Estimates for ideal, clean interfaces

{"formula": "Cmcm YSi(001) on R-3m PtCoO2(0001)", "xc": "ML-predicted r²SCAN+rVV10", "work of separation [J/m²]": 5.04}
{"formula": "fcc Pb(111) covered by tetragonal Pd4S(001)", "xc": "ML-predicted r²SCAN+rVV10", "work of separation [J/m²]": 2.73}
{"formula": "chalcopyrite CuBS2(101) covered by tetragonal FeNi(001)", "xc": "ML-predicted r²SCAN+rVV10", "remark": "this method failed a lab check: work of separation", "work of separation [J/m²]": 2.68}
{"formula": "trigonal SnSe2(0001) covered by trigonal BaMg2P2(0001)", "xc": "ML-predicted r²SCAN+rVV10", "work of separation [J/m²]": 0.52}
{"formula": "hexagonal Zr(0001) covered by C15 MgCu2(110)", "xc": "ML-predicted r²SCAN+rVV10", "work of separation [J/m²]": 3.28}
{"formula": "cubic BaZrO3(100) covered by cubic TaN(100)", "xc": "ML-predicted r²SCAN+rVV10", "remark": "this method failed a lab check: work of separation", "work of separation [J/m²]": 2.04}
{"formula": "antiperovskite Ti3AlC(100) covered by tetragonal TiAl3(001)", "xc": "ML-predicted r²SCAN+rVV10", "work of separation [J/m²]": 3.5}
{"formula": "cubic PdCu3(110) covered by orthorhombic Pd3S(110)", "xc": "ML-predicted r²SCAN+rVV10", "work of separation [J/m²]": 3.33}
{"formula": "AlB2-type YbSi2(11-20) covered by trigonal Zr5Te6(11-20)", "xc": "ML-predicted r²SCAN+rVV10", "work of separation [J/m²]": 1.41}
{"formula": "P63/mmc Os(0001) on Cmc21 Mg2PN3(100)", "xc": "ML-predicted r²SCAN+rVV10", "remark": "this method failed a lab check: work of separation", "work of separation [J/m²]": 1.81}
{"formula": "Ta3N5(011) with a Mg(0001) overlayer", "xc": "ML-predicted r²SCAN+rVV10", "remark": "this method failed its lab check", "work of separation [J/m²]": 1.33}
{"formula": "P63/mmc Mg(10-11) on Pm-3m VTc(110)", "xc": "ML-predicted r²SCAN+rVV10", "work of separation [J/m²]": 2.77}
{"formula": "hexagonal ScTe(10-11) covered by fcc Pd(100)", "xc": "ML-predicted r²SCAN+rVV10", "work of separation [J/m²]": 3.78}
{"formula": "cubic NbN(100) covered by orthorhombic ScGe2(021)", "xc": "ML-predicted r²SCAN+rVV10", "work of separation [J/m²]": 1.67}
{"formula": "fcc Pt(110) covered by cubic ZrN(100)", "xc": "ML-predicted r²SCAN+rVV10", "work of separation [J/m²]": 3.69}
{"formula": "spinel ZnCr2O4(100) covered by tetragonal Ba2PbO4(001)", "xc": "ML-predicted r²SCAN+rVV10", "work of separation [J/m²]": 1.55}
{"formula": "NaCl-type LaBi(100) covered by fcc Au(100)", "xc": "ML-predicted r²SCAN+rVV10", "work of separation [J/m²]": 1.79}
{"formula": "P63/mmc Ti3SiC2(0001) on Pm-3m HfRu(110)", "xc": "ML-predicted r²SCAN+rVV10", "work of separation [J/m²]": 4.62}
{"formula": "rhombohedral CuGaO2(01-12) covered by SiO2(110) [I-42d]", "xc": "ML-predicted r²SCAN+rVV10", "work of separation [J/m²]": 1.21}
{"formula": "Fm-3m Au(100) on Pm-3m Fe4N(111)", "xc": "ML-predicted r²SCAN+rVV10", "work of separation [J/m²]": 3.46}
{"formula": "cubic TaN(100) covered by orthorhombic CrB(010)", "xc": "ML-predicted r²SCAN+rVV10", "work of separation [J/m²]": 3.56}
{"formula": "rock-salt LiF(100) covered by cubic ZrRh3(110)", "xc": "ML-predicted r²SCAN+rVV10", "remark": "this method failed a lab check: work of separation", "work of separation [J/m²]": 0.87}
{"formula": "P63/mmc Tc(10-10) on Pm-3m VRh3(100)", "xc": "ML-predicted r²SCAN+rVV10", "work of separation [J/m²]": 5.57}
{"formula": "tetragonal TaMoN(001) covered by α-Ta(100)", "xc": "ML-predicted r²SCAN+rVV10", "work of separation [J/m²]": 2.72}